These notes report only estimates from a machine-learned model of what the named methods would give, not calculations or measurements. Some random noise has been added.

The surrogate HSE06 number for the trap binding energy (last interstitial only, all species neutral, positive if trapped) of Ge containing an extra Na atom between lattice sites attached to a vacancy with four Zn on neighbouring lattice sites is 2.10 eV.
Estimated pair binding energy (neutral charge states, negative if unbound) for the Cr-on-Ge substitution and In occupying one Ge site side by side in germanium (surrogate HSE06): 0.54 eV.
At the surrogate r2SCAN+rVV10 level, the relaxed interfacial work of separation for the Bi(0001)-on-NbO(110) (niobium monoxide structure) interface carrying N at 1.58 monolayer coverage (remark: this method has passed no lab check, and failed one on pairs that react) is about 0.7 J/m².
The entry for an interstitial Cu atom where Mo3Ga meets Si(111) (remark: an idealized interface) records the surrogate r2SCAN interfacial segregation energy (energy at the preferred interface site, taking the semiconductor interior as zero) as about -1.7 eV.
Note that the surrogate r2SCAN interfacial work of separation (both surfaces relaxed, impurity retained by the one that binds it more strongly) for the Pd(001)/Pd-ended delafossite-type PdCoO2(0001) interface after the addition of N at 9.7 atoms per nm² (remark: not checked against measurements) is 2.4 J/m².
Entry for Os(0001) bonded to anti-CdI2-type Ta2C(01-12) with 3/4 ML of Cl in between (remark: not checked against measurements): surrogate r2SCAN relaxed separation energy per unit area = about 0.3 J/m².
The surrogate r2SCAN+rVV10 value of the relaxed separation energy per unit area for FeB-type TiSi(001) covered first with 0.95 ML of H and then with Al3Sc(111) (remark: this method has passed no lab check, and failed one on pairs that react) is about 1.5 J/m2.
Surrogate HSE06 binding energy (neutral pair relative to its separate neutral parts, positive if bound) for a defect pair in Ge (Fd-3m) with W on a host lattice site next to the Ag_i defect: about 1.22 eV.
Applied to a vacancy whose nearest neighbours include one Se and three S in Ge (remark: all defects neutral), surrogate HSE06 gives the total cluster binding energy as 8.5 eV.
For a defect pair in Ge with one Au atom in an interstitial position next to C on the Ge sublattice, the binding energy (neutral pair relative to its separate neutral parts, positive if bound) at the surrogate HSE06 level of theory is 0.8 eV.
